{"formula": "triclinic Cu₃H₂₅S₁₄BrO₁₉", "sg": "P1̄", "xc": "ML-r²SCAN+rVV10", "elastic constant (C66) [GPa]": 8.3}
{"formula": "trigonal Cu₄Si₆PdPt₃", "sg": "P3m1", "xc": "ML-r²SCAN", "reflectance (450 nm) [%]": 48.3}
{"formula": "tetragonal Li₄SbO₅", "sg": "I4/m", "xc": "ML-GGA-PBEsol", "volume [Å³ per atom]": 9.20}
{"formula": "Ba2ZnS3", "sg": "Pnma", "xc": "ML-r²SCAN+rVV10", "vibrational free energy (200 K) [meV/atom]": 3.6}
{"formula": "orthorhombic Ba₂SnTe₃", "sg": "Pba2", "case": "at T = 300 K", "xc": "ML-r²SCAN+rVV10", "tunnelling percent of conductivity": 13.0}
{"formula": "monoclinic Rb₄In₂SnTe₉As₃", "sg": "Pc", "xc": "ML-r²SCAN+rVV10", "net magnetic moment [μB per atom]": 0.000}
{"formula": "cubic Na₂Te (111) covered by cubic BaTe (100)", "xc": "ML-r²SCAN+rVV10", "interface dipole [eV]": 0.45}
{"formula": "monoclinic Y₃In₂Al₄", "sg": "C2/m", "xc": "ML-r²SCAN", "absorption of a small sphere in water (700 to 1350 nm) [μm²/μm³]": 5.46}